Surrogate-model predictions

estimated r²SCAN+rVV10 gives VIr3(100)/NbSb2(10-1) a work of separation of 3.13 J/m². estimated r²SCAN+rVV10 gives La2Pd2O5(110)/GaPO4(10-10) a work of separation of 1.06 J/m². estimated r²SCAN+rVV10 predicts that P63/mmc Hf(10-11) on I4mm BaSrTi2O6(100) [perovskite (110)] (remark: this method failed a lab check: work of separation) has a work of separation of 2.78 J/m². estimated r²SCAN+rVV10 predicts that NbP(101)/WC(10-10) has a work of separation of 3.45 J/m².